rhombohedral CoRh (space group R-3m), (0001)-oriented surface | ML-r2SCAN | adsorption energy of C by r2SCAN: 2.12 eV